A fitted model's guesses for possibly hypothetical materials (not calculations):

When CuScS2(11-20)/CaPtF6(01-12) is calculated with ML-r2SCAN+rVV10, the interface dipole potential is -0.46 eV. We ran ML-r2SCAN+rVV10 on NaInS2(10-14)/K2S3(010) and found that its interface dipole potential is 1.20 eV. When AlPO4(10-10)/Cu2ZnGeTe4(001) is calculated with ML-r2SCAN+rVV10, the interface dipole potential is 0.18 eV. We ran ML-r2SCAN+rVV10 on TiSi2(111) [Fddd]/Cu3NbS4(100) and found that its interface dipole potential is 0.42 eV. When VN(100)/Si2CN4(100) is calculated with ML-r2SCAN+rVV10, the interface dipole potential is -1.57 eV. We ran ML-r2SCAN+rVV10 on Na(111)/CaCO3(0001) and found that its interface dipole potential is 0.83 eV. We ran ML-r2SCAN+rVV10 on Cs(110)/Mg2Sn(110) and found that its interface dipole potential is -1.68 eV. When P4/mmm CoPt(101) on R-3m NaHoS2(0001) is calculated with ML-r2SCAN+rVV10, the interface dipole potential is 2.09 eV.